{"compound": "Zr4MnPt", "space_group": "P-1", "method": "ML-r2SCAN meta-GGA", "cohesive energy Ec [eV atom⁻¹]": 5.67}